Estimated by a model fitted to DFT

[ML-r2SCAN+rVV10] orthorhombic Cr3C2(100) grown on hexagonal Ti(10-11): work of separation = 5.33 J/m²
[ML-r2SCAN+rVV10] tetragonal Co2B(110) grown on tetragonal HfO2(001) (remark: this method failed a lab check: work of separation): work of separation = 2.2 J/m²